Estimated by a model fitted to DFT

With surrogate HSE06, we obtain for Al occupying one Si site as a nearest neighbour of Fe at an interstitial site in 4H-SiC (P63mc) a binding energy in the neutral charge state of 2.74 eV.

Calculations on a single K interstitial directly beside substitutional Te on the O site in HfO2 (Pca21) with ML-predicted HSE06 yield a binding energy of the complex formed via Te_O(+6) + K_i(+1) → Te_O–K_i(+7) of -0.83 eV.